crystal, functional, remark, result
AlN/Ga₀.₈₁₂₅In₀.₁₈₇₅N grown on GaN(101̄0), ML-HSE06 + SOC, this method failed a lab check, conduction band lineup (In₀.₁₈₇₅Ga₀.₈₁₂₅N measured from AlN) -1.58 eV
non-crystalline Co₇₇La₁₁B₁₂ (at.%), ML-r2SCAN, a learned potential made the glass, formation energy per atom (E_form) 0.05 eV per atom